At the ML-r2SCAN+rVV10 with HSE06 band edges level, O substituting for Te (O(Te)) in Sb2 Te3 (R-3m, #166) (growth conditions most conducive to defect formation) (remark: further charges may be stable) shows a formation energy with Fermi level in mid gap of 1.19 eV.
At the ML-DFT (r2SCAN) level, the (21-3) surface of YSb3Te6 (P21/m) shows a surface energy of 0.17 J/m².